Machine-learning estimates for known or invented materials.

At the ML-DFT-r2SCAN level, Sc2Ti2GaN2 (Pmc21) shows a plasma frequency of 2.63 eV.